Machine-learning estimates, not calculations

Within ML-HSE, Li on Hf's site next to Sc on Hf's site in monoclinic HfO2 [P21/c] (remark: shallow levels aren't counted) is found to have an E(-1/-2) - E_VBM of 1.42 eV.